ML estimates for materials that may not exist

CuGaMoO5 (No. 12) by ML-HSE06 hybrid DFT -> estimated bandgap energy 1.85 eV
NaAcW2O8 (I-4) by ML-HSE06 hybrid DFT -> estimated bandgap energy 5.91 eV
Mg16O7SeTe8 (No. 82) by ML-HSEsol -> estimated bandgap energy 2.63 eV
Mo3Bi2O12 (Pbcn) by ML-HSE06 hybrid DFT -> estimated bandgap energy 4.18 eV
AlF6NaZn (No. 163) by ML-HSE06 hybrid DFT -> estimated bandgap energy 8.21 eV
C26H20La2N4O18 (No. 2) by ML-HSE06 hybrid DFT -> estimated bandgap energy 4.04 eV
KPb2RbTl2 (No. 99) by ML-HSE06 hybrid DFT -> estimated bandgap energy 0.00 eV
AlAs9Ca4Ga3In2 (No. 2) by ML-HSE06 hybrid DFT -> estimated bandgap energy 0.00 eV
CaTaTe2 (No. 14) by ML-HSE06+D3 -> estimated bandgap energy 0.19 eV
CuGa4Li3O24Si8 (No. 5) by ML-HSE06 hybrid DFT -> estimated bandgap energy 3.45 eV
C4H5DyF2O7S (P21/c) by ML-HSE06 hybrid DFT (remark: 4f levels left out) -> estimated bandgap energy 6.05 eV
Ge2Ru6W (No. 189) by ML-HSE06 hybrid DFT -> estimated bandgap energy 0.00 eV
Bi3GaMgO8Sr (No. 38) by ML-HSE06 hybrid DFT -> estimated bandgap energy 2.72 eV
H6IrK3Mo3Te4Y (No. 2) by ML-HSE06 hybrid DFT -> estimated bandgap energy 1.09 eV
ScP (Fm-3m) by ML-DD-RSH-CAM -> estimated bandgap energy 0.18 eV
Br10C6N8S2 (No. 15) by ML-HSE06 hybrid DFT -> estimated bandgap energy 2.58 eV